Output of a DFT surrogate (not first-principles results):

| crystal | space group | functional | static dielectric constant |
|---|---|---|---|
| Fe3TaSb2O12 | Cmmm | ML-r2SCAN+U and HSE06 | 22.3 |
| Li₂ZnSeS | P3m1 | ML-r2SCAN and PBEsol+U | 10.7 |
| Yb₄OBr₆ | P6₃mc | ML-r2SCAN meta-GGA | 10.0 |
| Dy₆SO₁₂ | R3̄ | ML-r2SCAN meta-GGA | 15.9 |
| GaCrS₂ | P2₁/c | ML-r2SCAN meta-GGA | 19.7 |
| LiRaB3S6 | Cc | ML-r2SCAN and r2SCAN+rVV10 | 6.8 |
| BaYAgAs₂S₇ | C2/m | ML-HSEsol | 11.7 |
| KTaW₆S₁₄ | P6̄ | ML-r2SCAN and r2SCAN+rVV10 | 9.8 |
| Cs₂HfO₃ | Cmce | ML-HSE06 hybrid DFT | 10.0 |
| Ba2WO5 | Cmc21 | ML-r2SCAN meta-GGA | 16.4 |
| Cu₅AlO₄ | R3̄m | ML-r2SCAN meta-GGA | 10.9 |
| Al₇SbTe₁₆O₄₄ | P31m | ML-HSE06 hybrid DFT | 14.9 |
| Na3Mg2US6 | C2 | ML-r2SCAN meta-GGA | 12.8 |
| Sr₂ScInS₅ | Cmc2₁ | ML-r2SCAN meta-GGA | 15.7 |
| RbBa₅Ge₃SbO₁₄ | C2/m | ML-HSE06 hybrid DFT | 14.9 |
| CaCuBTe₃ | P2₁ | ML-HSE06 hybrid DFT | 11.1 |
| CsUPuO6 | Imma | ML-r2SCANh | 17.1 |
| Sr₃Ca₃HfS₈ | C2 | ML-r2SCAN and r2SCAN+rVV10 | 12.3 |
| Bi₂B₈O₁₅ | P1̄ | ML-r2SCAN and HSE06 | 6.8 |
| Th₃MoN₆ | Cmc2₁ | ML-r2SCAN and PBEsol+U | 24.9 |
| CoTiNbO₆ | P1 | ML-r2SCAN meta-GGA | 31.6 |
| ZrAsO₄ | Cm | ML-r2SCAN meta-GGA | 11.2 |
| K₇Be₉AuS₁₃ | Cmmm | ML-r2SCAN meta-GGA | 8.1 |
| BaBi₂O(PO₄)₂ | C2 | ML-r2SCAN+U and HSE06 | 20.5 |